Properties predicted by machine learning for known or invented materials.

IrGa on AlSb(110) by ML-r²SCAN → interfacial energy per unit area (γ_int) 0.2 J m-2
erniggliite (Tl2SnAs2S6), (0001) face by ML-r2SCAN+rVV10 → ionisation energy 5.2 eV
amorphous Si69Al31 oxynitride with 5% N by ML-r2SCAN with HSE06's shift (remark: a learned potential made the glass; this method failed a lab check) → predicted Tauc band gap 6.4 eV
CuInZrTe4 [Pc], migration of the zirconium vacancy, ion charge: 2, path: the easiest by ML-r2SCAN on a learned potential's paths → migration energy 1.6 eV
amorphous As46Ga10Te44 by ML-r2SCAN+D3 (remark: a learned potential made the glass) → formation energy 0.0 eV atom⁻¹
MnGaV2I8 [Cc] by ML-r2SCAN+U (remark: without LO-TO splitting) → highest-frequency Γ mode without LO–TO splitting 234 cm-1
Nb3Mn2FeSi3 [Amm2] by ML-r2SCAN+rVV10 → B_0 179 GPa
cubic lanthanum aluminate (110) on zirconium triselenide (001) by ML-r2SCAN+rVV10 with HSE06 band edges → valence band discontinuity ΔE_v (positive if higher in LaAlO3) -1.4 eV
CeHf3O8 [P-1], missing hafnium atom by ML-r2SCAN with HSE06 band edges (remark: further charges may be stable) → charge-state transition level (-/0) referenced to the VBM 1.7 eV
cobalt monosilicide (100)/CaTa4O11(11-22) Schottky contact by ML-r2SCAN+rVV10 with HSE06 band edges (remark: this method failed a lab check) → Schottky barrier height for electrons 1.3 eV
1L molybdenum ditelluride contacted by zirconium silicon selenide by ML-r2SCAN+rVV10 → ideal work of separation (unrelaxed) 0.3 J m-2
Ru4Rh3 [P63/mmc] by ML-r²SCAN → ρ(300 K) 14 μΩ cm
CsLu9Zr3SnTe14 [R-3m] by ML-r2SCAN+rVV10 → formation enthalpy -1.3 eV atom⁻¹
Co2NiGe3 [Pc] by ML-GGA-PBEsol → shear elastic modulus 87 GPa
MgGa2 on a 6H-SiC(0001) substrate by ML-r2SCAN with HSE06 band edges (remark: this method failed a lab check) → Schottky barrier height for electrons 1.1 eV
glassy ZnO–GeO2–MgO (60 mol% ZnO, 23 mol% GeO2, 17 mol% MgO) by ML-r2SCAN+rVV10 (remark: a learned potential made the glass) → formation energy -1.8 eV atom⁻¹
amorphous Ta37La30Al25Y8 oxide by ML-r2SCAN+rVV10 (remark: a learned potential made the glass) → density 6.4 g/cm^3
strontium fluorapatite (Sr5(PO4)3F) by ML-HSE → electronic contribution to the dielectric constant 2.6
Fe5O4(BO3)2 [P31m] by ML-r2SCAN+U → effective mass of electrons 8 mₑ
In0.5Al0.5As0.8125P0.1875/Al0.4375Ga0.5625P0.1875Sb0.8125 on In0.25Ga0.75As(110) by ML-HSE06+SOC (remark: this method failed a lab check) → conduction band discontinuity ΔE_c (positive if higher in Al0.4375Ga0.5625P0.1875Sb0.8125) 0.0 eV
Pb2Hf3O8(3 1 -1) surface [C2/m], from the bulk band edges by ML-HSE → ionisation energy 6.3 eV
1L bismuth oxybromide contacted by PdBi2 by ML-r2SCAN+rVV10 → ideal work of separation (unrelaxed) 0.3 J m-2
glassy Al0.54Si0.46O1.13N0.4 by ML-r2SCAN with HSE06's shift (remark: a learned potential made the glass; this method failed a lab check) → predicted Tauc band gap 5.4 eV
crystalline MoNbN2/silica stack by ML-r²SCAN (remark: a learned potential made the glass) → work of separation W_sep without relaxation 1.0 J m-2